Surrogate-model predictions

ML-predicted HSE06 run on α-Al2O3, W_Al-Zn_Al complex finished: fixed-charge binding energy (q = -2) = -0.32 eV